Estimates for ideal, clean interfaces

compound, theory, separation work [J/m²]
trigonal SiTe2 (0001) covered by NaCl-type PaN (111), ML-r2SCAN+rVV10, 2.52